Estimates, from a fitted model

# ML-estimated energy gap [electronvolts]; ML-estimated room-temperature thermal conductivity [W/(cm K)]
Ba0.85Eu0.15Na2SnS4: 2.5, 0.0109
Cs0.8Rb0.2Sb2S4: 2.0, 0.0069
K1.9H0.1Cu3As4O12: 2.7, 0.0205
Mg2Sc2Se5: 2.2, 0.0251
Ba2WO4: 0.75, 0.066
CdCu2S0.39GeSe3.61: 1.3, 0.0151
Hg3AsSe4I0.95Br0.05: 2.1, 0.00326
RbHfSN: 2.6, 0.0267